Learned estimates of DFT results for known or invented materials (not first-principles results):

Sr₄SbP₂ (space group I4̄2d), neutral strontium-site vacancy, strontium-rich environment; ML-r2SCAN+rVV10; ΔEf 3.91 eV
Ba4V2Ga9Rh10 (space group Fmmm), neutral Ba vacancy, Ba-rich; ML-r2SCAN; ΔEf 2.80 eV
Hf₂Nb₄ZnCuAuS₄ (space group Pmmm), neutral zinc-site vacancy, zinc-rich environment; ML-r2SCAN+rVV10; ΔEf 1.49 eV
LiUO2(PO4) (space group P-1), neutral P vacancy, P-rich; ML-r2SCAN; ΔEf 12.49 eV
MnTa₄Se₈ (space group P6₃/mmc), neutral manganese-site vacancy, manganese-rich environment; ML-r2SCAN+rVV10; ΔEf 1.26 eV
C₁₆H₁₄O₁₀ (space group P1̄), neutral hydrogen-site vacancy, hydrogen-rich environment; ML-r2SCAN; ΔEf 2.20 eV
HfMoZnC (space group Cmcm), neutral zinc-site vacancy, zinc-rich environment; ML-r2SCAN; ΔEf 1.97 eV
CaFeO₃ (space group Pnma), neutral calcium-site vacancy, calcium-rich environment; ML-r2SCAN+U; ΔEf 9.62 eV
K₄SnO₄ (space group P2₁/c), neutral potassium-site vacancy, potassium-rich environment; ML-r2SCAN+rVV10; ΔEf 3.78 eV
Sr₃Pt₂O₇ (space group I4/mmm), neutral oxygen-site vacancy, oxygen-rich environment; ML-r2SCAN; ΔEf 1.94 eV
La₃CuO₆ (space group P2/m), neutral copper-site vacancy, copper-rich environment; ML-r2SCAN; ΔEf 4.13 eV
TiSiS₄ (space group I4̄), neutral silicon-site vacancy, silicon-rich environment; ML-r2SCAN; ΔEf 3.80 eV